Surrogate-model predictions

P63/mmc Be(0001) on top of Fm-3m ScB12(111) by ML-predicted r²SCAN+rVV10 → work of separation 4.45 J/m²
Pm-3m Cu3Au(110) on top of C2/m TaSb2(20-1) by ML-predicted r²SCAN+rVV10 → work of separation 2.12 J/m²
Fm-3m CdO(100) on top of Cmc21 Bi2GeO5(100) by ML-predicted r²SCAN+rVV10 → work of separation 1.34 J/m²
Im-3m Nb(111) on top of Fm-3m Pt(111) by ML-predicted r²SCAN+rVV10 → work of separation 5.02 J/m²
I41/amd Mo2N(101) on top of Pnnm CuSe2(101) by ML-predicted r²SCAN+rVV10 → work of separation 3.7 J/m²
Pnma GeS(001) on F-43m AlSb(110) by ML-predicted r²SCAN+rVV10 → work of separation 0.44 J/m²
P4/nmm LaCuOS(102) on top of Pca21 PtGeSe(010) by ML-predicted r²SCAN+rVV10 → work of separation 0.62 J/m²
P63/mmc V2AlC(0001) on top of R-3c AlF3(0001) by ML-predicted r²SCAN+rVV10 (remark: this method failed a lab check: work of separation) → work of separation 1.86 J/m²
Tl(0001) on TiO2(110) (brookite structure) by ML-predicted r²SCAN+rVV10 (remark: this method failed a lab check: a work of adhesion's change between two substrates) → work of separation 0.64 J/m²
P-31c Ti6O(10-10) on P-31m Ta2N(10-10) by ML-predicted r²SCAN+rVV10 → work of separation 5.98 J/m²
Pnma Cr3C(001) on top of P63/mmc Be(10-11) by ML-predicted r²SCAN+rVV10 → work of separation 5.01 J/m²
Pm-3m SrZrO3(110) on top of Fm-3m K2Te(110) by ML-predicted r²SCAN+rVV10 → work of separation 0.77 J/m²
interface between Zr(0001) and MoO2(−101) (tugarinovite type) by ML-predicted r²SCAN+rVV10 (remark: this method has passed no lab check, and failed one on pairs that react) → work of separation 3.96 J/m²
interface between Al(111) and BaWO4(001) (scheelite type) by ML-predicted r²SCAN+rVV10 (remark: this method failed a lab check: a work of adhesion's change between two substrates) → work of separation 0.58 J/m²
Im-3m Li(110) on top of Pm-3m Ni3Ge(111) by ML-predicted r²SCAN+rVV10 → work of separation 2.19 J/m²
interface between Sr(001) and IrO2(110) (rutile type) by ML-predicted r²SCAN+rVV10 (remark: this method has passed no lab check, and failed one on pairs that react) → work of separation 3.31 J/m²